crystal & symmetry & case & functional & remark & result \\
\hline
Ca3Eu3Ga12Ni4Au4 & P4mm & - & ML-DFT-r2SCAN & - & r2SCAN plasma frequency 3.39 eV \\
trigonal La$_2$O$_2$S(01$\bar{1}$1)/hexagonal Mo$_2$GaC(0001) junction & - & - & ML-r2SCAN+rVV10 & this method failed a lab check & interfacial work of separation 1.97 J/m^2 \\
CaAl2C2 & P-3m1 & - & ML-DFT-r2SCAN & - & hole effective mass 0.60 m_0 \\
Ba$_3$MgGe$_2$O$_8$ & No. 14 & (110) slab & ML-DFT-r2SCAN & - & E$_{surf}$ 0.85 J/m^2 \\
NiPd2Pt2 & P4/mmm & - & ML-DFT-r2SCAN & - & estimated bandgap energy 0.00 eV \\
ZnHfN$_2$ & No. 141 & (100) slab & ML-DFT-r2SCAN & - & VBM depth below vacuum 4.01 eV \\
monolayer ZrS2 on Nb(110) & - & - & ML-r2SCAN+rVV10 & - & work of separation without relaxation 2.94 J/m^2 \\
AlP$_{0.4375}$As$_{0.5625}$/AlAs heterojunction, strained to GaAs (110) & - & - & ML-HSE06 with spin–orbit coupling & this method failed a lab check & ΔE$_c$ (AlAs relative to AlAs$_{0.5625}$P$_{0.4375}$) 0.12 eV \\
In$_{0.5}$Ga$_{0.5}$As$_{0.9375}$Sb$_{0.0625}$/Cd$_{0.4375}$Zn$_{0.5625}$Se heterojunction, strained to ZnSe (001) & - & - & ML-HSE06 with spin–orbit coupling & this method failed a lab check & ΔE$_c$ (Zn$_{0.5625}$Cd$_{0.4375}$Se relative to In$_{0.5}$Ga$_{0.5}$As$_{0.9375}$Sb$_{0.0625}$) 0.14 eV \\
P3MoO6 & R3 & - & ML-PBEsol+U & without LO-TO splitting & highest phonon wavenumber at q = 0 (without LO–TO splitting) 1120 cm-1 \\
YAsSe & No. 62 & (101) slab & ML-DFT-r2SCAN & - & E$_{surf}$ 0.69 J/m^2 \\
Ge2SiS6 & Pna21 & Ge on S's site, in the growth that favours it most & ML-r2SCAN with HSE06 band edges & further charges may be stable & formation energy with the Fermi level at midgap 1.65 eV \\
interface between largely disordered Cu$_3$Zr and a-HfO$_2$, interfacial oxygen 2 nm⁻² & - & - & ML-DFT-r2SCAN & a learned potential made the glass & ideal work of separation with unrelaxed surfaces 3.54 J/m^2 \\
1L ZrS$_2$ contacted by Pd(100) & - & - & ML-r2SCAN+rVV10 & - & work of separation without relaxation 1.79 J/m^2 \\
amorphous Ge92Se8 oxide & - & - & ML-r2SCAN+rVV10 & a learned potential made the glass & formation energy -1.68 eV per atom \\
LiGa$_2$(OH)$_6$Cl & No. 193 & - & ML-DFT-HSE06 & - & electronic contribution to the dielectric constant 2.57 \\